Formula & Symmetry & System & Method & Result \\
\hline
MgRh2Ge & Fm-3m & - & ML-r²SCAN & density of states at the Fermi level 0.29 per eV per atom \\
ScPt2Sb & P4/mmm & - & ML-r²SCAN & largest principal value of ω_p 5.6 eV \\
Cs2AgPdF6 & Fm-3m & - & ML-r²SCAN & wavelength at the reflectance minimum 515 nm \\
BaSr7As2Au2O16 & C2/c & calculated at 300 K & ML-r2SCAN+U & polycrystalline lattice thermal conductivity (100 nm grain size) 1.3 W/m-K \\